Surrogate-model predictions

HfZrO4 [Pc], interstitial Fe paired with a Na atom at an interstitial site, an ordered alloy by ML-HSE06 -> binding energy at E_F = the host's own trapped hole's level -0.38 eV